# Approximate values from a learned model for known or invented materials

ML-r2SCAN with HSE06 band edges predicts that ScGa on InAs(110) (remark: this method failed a lab check) has an n-type barrier height of -0.6 eV.